crystal  space group  method  gap slope with pressure [meV/GPa]
orthorhombic TlSrGaF6  Cmc21  ML-r2SCAN  -25
triclinic P8H5ClO4  P-1  ML-r2SCAN+rVV10  -149